ML estimates for materials that may not exist (not first-principles results).

When a Bi(0001)/KBr(001) (rock salt structure) stack is calculated with ML-r²SCAN+rVV10 with HSE06 band edges, the electron Schottky barrier is 2.82 eV. When GaSb/Cd0.5Mg0.5Se on GaSb(001) is calculated with ML-HSE06 + SOC (remark: this method failed a lab check), the E$_{v}$(GaSb) - E$_{v}$(Cd$_{0.5}$Mg$_{0.5}$Se) is 1.85 eV.